Surrogate-model predictions for known or invented materials (not first-principles results):

ML-DFT (r2SCAN) run on Ir₂Mg₅ [C2/c] finished: predicted E_gap = 0.00 eV
ML-DFT (r2SCAN) run on Mg₂AlV₇Au₂N₁₁ [P4̄m2] finished: predicted E_gap = 0.00 eV
ML-DFT (PBEsol) run on NiInPuO₆ [P3̄1c] finished: predicted E_gap = 0.46 eV
ML-DFT (r2SCAN) run on Sc₁₂Fe₈Si₁₀O₅ [I4̄2m] finished: predicted E_gap = 0.00 eV